# Values estimated by a neural network

Task: estimate the ML-r²SCAN+rVV10 result for a-Hf0.54Al0.43Zr0.03O1.785 (remark: a learned potential made the glass).
Answer: E_form -3.53 eV/atom

Task: estimate the ML-r²SCAN+rVV10 result for a-Te0.63Zr0.2Si0.11Zn0.06O1.94 (remark: a learned potential made the glass).
Answer: E_form -1.83 eV/atom

Q: What does ML-r²SCAN+rVV10 give for a-Al0.52Zn0.29Sn0.19O1.45 (remark: a learned potential made the glass)?
A: The E_form is -2.47 eV/atom.

Q: What does ML-r²SCAN+rVV10 give for amorphous Cr24Te33Se43 (remark: a learned potential made the glass)?
A: The E_form is -0.28 eV/atom.

Task: estimate the ML-r²SCAN+rVV10 result for a-Hf0.63Sc0.37OxNy (N/(N+O) = 0.45) (remark: a learned potential made the glass).
Answer: E_form -2.83 eV/atom

Task: estimate the ML-r²SCAN+rVV10 result for a-Ag39Ge42Sn19 (remark: a learned potential made the glass).
Answer: E_form 0.24 eV/atom

Q: What does ML-r²SCAN give for amorphous Fe46B46Ga8 (remark: a learned potential made the glass)?
A: The E_form is 0.02 eV/atom.

Q: What does ML-r²SCAN+rVV10 give for a-S36Se14Zn50 (remark: a learned potential made the glass)?
A: The E_form is -0.78 eV/atom.

Task: estimate the ML-r²SCAN+rVV10 result for amorphous Co53Al42B5 oxynitride with 41% N (remark: a learned potential made the glass).
Answer: E_form -1.66 eV/atom

Task: estimate the ML-r²SCAN+rVV10 result for a-S52Sb16Te32 (remark: a learned potential made the glass).
Answer: E_form 0.01 eV/atom

Task: estimate the ML-r²SCAN+rVV10 result for a-Ge35S13Te52 (remark: a learned potential made the glass).
Answer: E_form 0.00 eV/atom

Q: What does ML-r²SCAN+rVV10 give for a-In0.62Mg0.25Si0.13O1.44 (remark: a learned potential made the glass)?
A: The E_form is -2.20 eV/atom.

Task: estimate the ML-r²SCAN+rVV10 result for a-P0.52Zr0.48OxNy (N/(N+O) = 0.05) (remark: a learned potential made the glass).
Answer: E_form -2.95 eV/atom

Q: What does ML-r²SCAN+rVV10 give for amorphous Hf68Ta24Ti8 oxide (remark: a learned potential made the glass)?
A: The E_form is -3.52 eV/atom.

Q: What does ML-r²SCAN+rVV10 give for amorphous Hf65Sr21Cu14 oxide (remark: a learned potential made the glass)?
A: The E_form is -3.43 eV/atom.

Task: estimate the ML-r²SCAN+rVV10 result for a-Sb8Te92 (remark: a learned potential made the glass).
Answer: E_form 0.11 eV/atom

Q: What does ML-r²SCAN give for amorphous Mg50Mo39Zr11 alloy (remark: a learned potential made the glass)?
A: The E_form is 0.26 eV/atom.

Q: What does ML-r²SCAN give for amorphous Fe53Hf16Si31 alloy (remark: a learned potential made the glass)?
A: The E_form is -0.22 eV/atom.

Task: estimate the ML-r²SCAN+rVV10 result for amorphous Si82B11In7 oxide (remark: a learned potential made the glass).
Answer: E_form -2.83 eV/atom

Task: estimate the ML-r²SCAN+rVV10 result for amorphous Ta66Hf17H17 at 2.292 g/cm³ (remark: a learned potential made the glass).
Answer: E_form 0.17 eV/atom

Q: What does ML-r²SCAN+rVV10 give for a-Si0.17B0.29C0.54 (density 2.455 g/cm³) (remark: a learned potential made the glass)?
A: The E_form is 0.35 eV/atom.

Q: What does ML-r²SCAN+rVV10 give for a-Ge11In10Se44Te35 (remark: a learned potential made the glass)?
A: The E_form is -0.15 eV/atom.

Task: estimate the ML-r²SCAN+rVV10 result for amorphous W81Li19 oxide (remark: a learned potential made the glass).
Answer: E_form -2.28 eV/atom

Q: What does ML-r²SCAN+rVV10 give for a-Al0.73Mg0.15Ta0.08Hf0.04O1.525 (remark: a learned potential made the glass)?
A: The E_form is -3.20 eV/atom.